Values estimated by a neural network for known or invented materials.

When MnTe3 (2L) is calculated with ML-r2SCAN+rVV10 (remark: this method failed a lab check), the work of separation is 0.439 J/m².
We ran ML-r2SCAN+rVV10 on PI3 (2L) (remark: this method failed a lab check) and found that its work of separation is 0.202 J/m².
When CuTe2Cl (2L) is calculated with ML-r2SCAN+rVV10 (remark: this method failed a lab check), the work of separation is 0.329 J/m².
We ran ML-r2SCAN+rVV10 on Nb2CS2 (2L) (remark: this method failed a lab check) and found that its work of separation is 0.384 J/m².
When La2Te3 (2L) is calculated with ML-r2SCAN+rVV10 (remark: this method failed a lab check), the work of separation is 0.279 J/m².
We ran ML-r2SCAN+rVV10 on Zr3Se2 (2L) (remark: this method failed a lab check) and found that its work of separation is 0.451 J/m².
We ran ML-r2SCAN+rVV10 on GaGeTe (2L) (remark: this method failed a lab check) and found that its work of separation is 0.251 J/m².
We ran ML-r2SCAN+rVV10 on CoPtTe4 (2L) (remark: this method failed a lab check) and found that its work of separation is 0.720 J/m².
We ran ML-r2SCAN+rVV10 on bilayer TaInTe4 (remark: this method failed a lab check) and found that its work of separation is 0.316 J/m².
When CdPSe (2L) is calculated with ML-r2SCAN+rVV10 (remark: this method failed a lab check), the work of separation is 0.300 J/m².
When Sn2LiSe4 (2L) is calculated with ML-r2SCAN+rVV10 (remark: this method failed a lab check), the work of separation is 0.304 J/m².
We ran ML-r2SCAN+rVV10 on bilayer CdB2Br6 (remark: this method failed a lab check) and found that its work of separation is 0.181 J/m².
We ran ML-r2SCAN+rVV10 on Na2Sn(OLi)6 (2L) (remark: this method failed a lab check) and found that its work of separation is 0.362 J/m².
We ran ML-r2SCAN+rVV10 on CuC6N6H4O2 (2L) (remark: this method failed a lab check) and found that its work of separation is 0.263 J/m².
When bilayer 1T-Nb2CSe2 is calculated with ML-r2SCAN+rVV10 (remark: this method failed a lab check), the work of separation is 0.388 J/m².
We ran ML-r2SCAN+rVV10 on two-layer phosphorus (remark: this method failed a lab check) and found that its work of separation is 0.374 J/m².